C3Cu6N7NaS2 (Pna21) by ML-r2SCAN+rVV10 shifted to the HSE06 gap => Abbe value 12
CsTlSbF5 (Cmcm, no. 63) by ML-r2SCAN shifted to the HSE06 gap => Abbe value 34
BaPd2F6 (P3m1, no. 156) by ML-r2SCAN shifted to the HSE06 gap => Abbe value 19
C6H4N2S4 (P21/c, no. 14) by ML-r2SCAN shifted to the HSE06 gap => Abbe value 9
LaScO3 (C2/m, no. 12) by ML-r2SCAN+rVV10 shifted to the HSE06 gap => Abbe value 39
Sc8SiO14 (Pmc21, no. 26) by ML-r2SCAN with independent particles and HSE06's gap => Abbe value 41
C13H17FO3Te (P21, no. 4) by ML-r2SCAN+rVV10 shifted to the HSE06 gap => Abbe value 26
Na2MnI2Cl2 (Cmmm, no. 65) by ML-r2SCAN+U+rVV10 shifted to the HSE06 gap => Abbe value 27
Mg2PtNb2O8 (C2/c, no. 15) by ML-r2SCAN+U shifted to the HSE06 gap => Abbe value 14
Cs3Mo2Cu4Br13 (Pn-3) by ML-r2SCAN+rVV10 shifted to the HSE06 gap => Abbe value 10
CsRbTe2H4N2O6 (P212121) by ML-r2SCAN shifted to the HSE06 gap => Abbe value 27
MgTi(PO4)2 (C2/m, no. 12) by ML-r2SCAN shifted to the HSE06 gap => Abbe value 25